amorphous Ta38Zr30Ni20P12 (at.%) | ML-DFT (r2SCAN) (remark: a learned potential made the glass) | mean coordination number: 12.1